Estimates, from a fitted model

Each compound, then its ML-estimated E_g [eV]
ScTa2NSe0.1O4.9 is 2.5
ZnRbBO3 is 4.4
Mg3Cs2O4 is 5.0
Al0.1Ga1.9O3 is 5.1
SnPt1.7Zr0.3Se6 is 1.0
trigonal K2GeAs2Se6 (P-3, no. 147) is 1.6
In2K2GeSe6 is 2.3
trigonal LiTeGe (P-3m1, no. 164) is 0.73